A fitted model's guesses for real and hypothetical materials (not first-principles results):

When Ti11PtO24 in Cm is calculated with ML-HSE06, the electronic dielectric constant is 5.6. When RuMn6La5N8Cl in Pm-3m is calculated with ML-r2SCAN, the K0 is 122 GPa. We ran ML-r2SCAN+rVV10 on the (11-20) surface plane of BaLa2 in P6/mmm and found that its vacuum work function is 2.8 eV. When TiPtZn2 in Cmce is calculated with ML-r2SCAN, the ΔEf is -0.5 eV per atom. When (SiO2)0.699(B2O3)0.093(GeO2)0.153(ZrO2)0.055 glass is calculated with ML-r2SCAN (remark: a learned potential made the glass), the static dielectric constant is 4.3. When Zn7Cd8PdSi16P32 in I-4 is calculated with ML-HSE06, the predicted VBM–CBM gap is 0.7 eV. We ran ML-HSE06 with spin–orbit coupling on a Si/ZnSeTe (Te fraction 0.0625) heterostructure (substrate: Si0.6875Ge0.3125(001)) (remark: this method failed a lab check) and found that its CBO (ZnSe0.9375Te0.0625 − Si) is 0.4 eV. We ran ML-r2SCAN+rVV10 on the 1L MoS2/NbSe2 interface and found that its work per unit area to rigidly separate the interface is 0.3 J/m2. When a ZrAl3 contact on Ge(111) is calculated with ML-r2SCAN with HSE06 band edges (remark: this method failed a lab check), the Schottky barrier to the conduction band is 0.5 eV. When BiNa2CsCl6 in R3 is calculated with ML-HSE06, the predicted VBM–CBM gap is 5.1 eV. We ran ML-r2SCAN+rVV10 on monolayer ZrSe2 on Au(110) and found that its work per unit area to rigidly separate the interface is 0.8 J/m2. We ran ML-r2SCAN with hybrid band edges on amorphous Ta0.7Tl0.3O2.2 on 4H-SiC (remark: a learned potential made the glass; this method failed a lab check) and found that its electron barrier height is 0.3 eV. When the P-4m2 InGaAs2(112) [zincblende (110)]/I4/mmm K2HgO2(001) heterojunction is calculated with ML-r2SCAN+rVV10 with HSE06 band edges, the VBO (InGaAs2 − K2HgO2) is -0.1 eV. We ran ML-r2SCAN on In in Cu at 850 K and found that its GB segregation free energy is -0.5 eV. When a Gd5Si3 contact on Ga2AsSb(110) is calculated with ML-r2SCAN with HSE06 band edges (remark: this method failed a lab check; 4f levels left out), the Schottky barrier to the conduction band is 0.1 eV. We ran ML-r2SCAN+rVV10 on the (100) surface of Te3S3 in Cm and found that its surface energy γ is 0.2 J/m2. We ran ML-r2SCAN on Y8ScAs4IrSe6 in C2 and found that its K0 is 76 GPa. When (La2O3)0.61(Ta2O5)0.39 glass is calculated with ML-r2SCAN (remark: a learned potential made the glass), the static dielectric constant is 22. When hafnium-site niobium in HfNaS2F in P21/m is calculated with ML-r2SCAN with HSE06 band edges (remark: further charges may be stable), the charge-state transition level (+1/0) referenced to the VBM is 1.6 eV. When the (100) surface plane of CoY4Te in Pnma is calculated with an ML model of the study of adsorption in HSE06+D4 (starting from r2SCAN's structures), the ΔE_ads(CO) at the HSE06-D4 level is -3.1 eV. When RhLi3O4 in C2/m is calculated with ML-HSE06, the predicted VBM–CBM gap is 2.0 eV. We ran ML-r2SCAN on the (101) surface plane of GaLa2N3 in C2/c (from the bulk band edges) and found that its ionization potential (IP) is 3.7 eV. We ran ML-r2SCAN on C6H12N2O8 in P21/c and found that its predicted VBM–CBM gap is 4.2 eV. When the (-111) surface of K2LiAsF6 in P1 is calculated with ML-r2SCAN, the surface energy γ is 0.3 J/m2. We ran ML-r2SCAN on trimagnesium diarsenide in Ia-3 and found that its direction-averaged coefficient of linear thermal expansion (CLTE) at room temperature is 10 ppm/K. When InZn2Ti2 in P4/m is calculated with ML-r2SCAN, the plasma energy ħω_p is 2.4 eV. We ran ML-r2SCAN on the (0001) surface of Mn8Ni16Pt21Au3 in P-6m2 and found that its vacuum work function is 5.1 eV. When La3SbTe3 in R3c is calculated with ML-r2SCAN+rVV10 (remark: without LO-TO splitting), the highest Γ-point phonon frequency is 147 cm⁻¹. When an InAs/InAlAs (In fraction 0.1875) heterostructure (substrate: InP(110)) is calculated with ML-HSE06 with spin–orbit coupling (remark: this method failed a lab check), the CBO (In0.1875Al0.8125As − InAs) is 0.9 eV. We ran ML-r2SCAN on AlZnCr4C2 in P-6m2 and found that its plasma energy ħω_p is 2.2 eV. When Zr0.85La0.15O0.231N1.129 glass is calculated with ML-r2SCAN+rVV10 (remark: a learned potential made the glass), the elastic modulus is 136 GPa. When a neutral selenium vacancy in VCu3Te2Se2 in Cmm2 (in the selenium-rich limit) is calculated with ML-HSE06, the defect formation enthalpy ΔHf is 3.7 eV.